Surrogate-model predictions

With ML-r²SCAN+rVV10, we obtain for the FeCo (110)/FeAs$_{2}$ (010) interface (remark: this method failed a lab check: work of separation) a work of separation of 2.6 J/m².